Estimated by a model fitted to DFT

| Formula | Space group | Case | Theory | Result |
|---|---|---|---|---|
| germanium | - | Bi_Ge substitutional defect and a single Cu interstitial side by side | estimated HSE06 | neutral binding energy -0.04 eV |
| polar orthorhombic HfO2 | - | nearest-neighbor pair of Re on the Hf site and an Al atom occupying a Hf site | ML-predicted HSE06 | binding energy (positive if they attract) (Al_Hf(0) + Re_Hf(+3) → Al_Hf–Re_Hf(+3)) 0.36 eV |
| wurtzite GaN | - | Be on Ga's site next to Hf on Ga's site | estimated HSE06 | complex binding energy for total charge 0 0.59 eV |
| 3C-SiC | - | Ge_C-Cu_i complex | ML-predicted HSE06 | complex binding energy with E_F at the valence band's top 0.03 eV |
| hexagonal La2O3 | - | substitutional C on the O site next to vanadium in an interstitial position | ML-HSE06 | Eb for C_O[2-] + vanadium_i[+] ⇌ (C_O-vanadium_i)[-] (positive = bound) 1.61 eV |
| α-quartz SiO2 | - | nearest-neighbor pair of an extra, interstitial hydrogen atom and sodium substituting for silicon | ML-predicted HSE06 | binding energy for E_F pinned at the conduction band's bottom -1.11 eV |
| β-Ga2O3 | - | nearest-neighbour configuration of an interstitial N atom and the Ga interstitial | surrogate HSE06 | neutral binding energy 2.73 eV |
| 2H-AlN | - | As on the N sublattice with one Fe atom in an interstitial position as its nearest neighbour | estimated HSE06 | neutral binding energy 0.34 eV |
| α-Al2O3 | R-3c | O at an interstitial site as a nearest neighbour of an extra Cu atom between lattice sites | ML-estimated HSE06 | energy released by the reaction Cu_i(+2) + O_i(+1) → Cu_i–O_i(+3) -0.05 eV |
| monoclinic ZrO2 | - | 1NN complex of Cd substituting for Zr with substitutional Nb on the Zr site | ML-estimated HSE06 | E_B (neutral) 3.06 eV |
| zinc-blende ZnSe | F-43m | Ge on Zn's site next to Ta on Zn's site | ML-estimated HSE06 | reaction energy gain for Ge_Zn(0) + Ta_Zn(+1) → Ge_Zn–Ta_Zn(+1) 0.28 eV |
| rutile GeO2 | - | nearest-neighbour configuration of the Ge vacancy and an interstitial K atom | ML-HSE06 | binding energy of the complex formed via v_Ge(-3) + K_i(+1) → v_Ge–K_i(-2) 3.04 eV |
| rutile (TiO2) | - | Ag on Ti's site next to Mg on Ti's site | ML-HSE06 | binding energy, neutral complex from neutral partners 0.57 eV |
| ceria (CeO2) | Fm-3m | Ba on Ce's site next to Lu on Ce's site | ML-predicted HSE06 | neutral-state association energy 0.88 eV |
| zinc-blende GaAs | - | Si on As's site next to interstitial Li | ML-estimated HSE06 | binding energy (attraction positive) for Si_As(-1) + Li_i(+1) → Si_As–Li_i(0) 0.37 eV |
| HfZrO4 | Pc | Ti on Hf's site next to interstitial Co, an ordered alloy | ML-estimated HSE06 | charge-conserving binding energy for Ti_Hf(-1) + Co_i(0) → Ti_Hf–Co_i(-1) 0.47 eV |
| B4 ZnO | - | V_Zn defect as a nearest neighbour of interstitial F | ML-HSE06 | association energy for v_Zn(-1) + F_i(-1) → v_Zn–F_i(-2) 0.73 eV |
| zinc-blende InP | - | Ag on In's site next to interstitial Na | ML-predicted HSE06 | binding energy (positive if they attract) (Fermi level at mid-gap) 0.85 eV |
| bixbyite Y2O3 | - | N on O's site next to interstitial Be | surrogate HSE06 | binding energy in the neutral charge state 2.42 eV |